cubic ordered In0.75Al0.25As (space group P-43m, #215), antisite As on the In sublattice, growth conditions giving the lowest defect formation energy | ML-r2SCAN+rVV10 with HSE06 band edges (remark: further charges may be stable) | defect formation energy at mid-gap: 1.22 eV
orthorhombic ScLiNa14Ge14S37 (space group Pmm2, #25) | ML-DFT-r2SCAN | optical dielectric constant calculated with r2SCAN: 4.43